iron/aluminum nitride (000$\bar{1}$) | ML-r2SCAN | interface energy: 4.5 J/m²
ZrRh3 on Ge(111) | ML-r2SCAN | interface energy: 0.0 J/m²
titanium monoboride/germanium(001) | ML-r2SCAN | interface energy: 1.3 J/m²
lanthanum tristannide/zinc sulfide (110) | ML-r2SCAN | interface energy: -0.3 J/m²
beryllium/indium arsenide (001) | ML-r2SCAN | interface energy: 1.5 J/m²
PdSn$_{3}$/gallium phosphide (110) | ML-r2SCAN | interface energy: 0.8 J/m²
trinickel boride/germanium(111) | ML-r2SCAN | interface energy: 0.6 J/m²
PdCoO$_{2}$/cadmium telluride (001) | ML-r2SCAN | interface energy: -1.3 J/m²
TaIr3 on Cd2SeTe(110) | ML-r2SCAN | interface energy: 1.6 J/m²
YAg/gallium nitride (000$\bar{1}$) | ML-r2SCAN | interface energy: 0.2 J/m²
Ti$_{2}$Pd/AlGaN$_{2}$(10$\bar{1}$0) | ML-r2SCAN | interface energy: -0.3 J/m²
titanium disilicide/InGaAs$_{2}$(001) | ML-r2SCAN | interface energy: 0.9 J/m²